Predictions of a model fitted to DFT for possibly hypothetical materials.

formula & space group & functional & cohesive energy with SOC [eV per atom] \\
\hline
SiAuIrAs2 & Cmc21 & ML-r2SCAN & 4.3 \\
Cd3In10Hg2Te15Se2S3 & P1 & ML-r²SCAN+rVV10 & 2.7 \\
Nb4CuGaC2 & P-6m2 & ML-r2SCAN & 6.4 \\
Cs2Sn(OH)6 & R-3 & ML-r2SCAN & 3.8 \\
Sr2Al3AuAs4 & P-4m2 & ML-r2SCAN & 3.7 \\
Mn5Zr3Ti2O15 & Cm & ML-r2SCAN & 6.3 \\
WNb6Sb & Pm-3 & ML-r2SCAN & 6.2 \\
Cd3S2Cl2 & I2_13 & ML-r²SCAN+rVV10 & 2.7 \\
MnGa2In2 & P4/mbm & ML-r2SCAN & 2.6 \\
Ti3Ga2In4 & C2/m & ML-r2SCAN & 3.4 \\
SrPd4In6 & I-42m & ML-r2SCAN & 3.5 \\
MgZn2Ga2Te2S5 & C222_1 & ML-r²SCAN+rVV10 & 3.4 \\
La4MnAs2Te & P2/m & ML-r²SCAN+rVV10 & 5.0 \\
Nb5Mo4Pt & P4/mmm & ML-r2SCAN & 6.2 \\
Cr8O21 & P-1 & ML-r2SCAN & 4.8 \\
BeInGaTeS3 & P1 & ML-r²SCAN+rVV10 & 3.7 \\
MnSc2Xe5F22 & Fmmm & ML-r2SCAN & 3.1 \\
C32H34F4O6W2 & P-1 & ML-r²SCAN+rVV10 & 4.9 \\
Zr5Zn4Cu & P4/mmm & ML-r2SCAN & 4.1 \\
Mo2PtIr9 & P4/mmm & ML-r2SCAN & 6.4 \\
Mg2Pd2Pt4P & I4/mmm & ML-r2SCAN & 4.6 \\
Rb2MgCdCl2 & P1 & ML-r²SCAN+rVV10 & 2.6 \\
In7GaBi3 & Cmmm & ML-r²SCAN+rVV10 & 2.3 \\
LaW2As5 & P2_1/c & ML-r²SCAN+rVV10 & 4.9 \\
Zr2Ni18PdPt3 & C2/m & ML-r2SCAN & 4.9 \\
FeNbTe5 & P21/m & ML-r²SCAN+rVV10 & 3.5 \\
K2Ge4O9 & P2_1/c & ML-r2SCAN & 4.7 \\
TiAuZnGa & Pmmm & ML-r2SCAN & 3.5 \\
CuPd6Sn & P4/mmm & ML-r2SCAN & 4.2 \\
Pd2AgRh & P4/mmm & ML-r2SCAN & 4.1 \\
Mg3InBiP2 & P1 & ML-r²SCAN+rVV10 & 2.9 \\
Pt9CuIn2 & P4/mmm & ML-r2SCAN & 4.8 \\